Machine-learning estimates, not calculations

* 4H-SiC in P63mc, gallium replacing a silicon atom paired with platinum on the silicon site: estimated HSE06 binding energy associated with Ga_Si(-1) + Pt_Si(0) → Ga_Si–Pt_Si(-1) 0.08 eV
* alpha-quartz SiO2 in P3221, As on Si's site next to interstitial Be: surrogate HSE06 energy released by the reaction As_Si(-1) + Be_i(0) → As_Si–Be_i(-1) 1.17 eV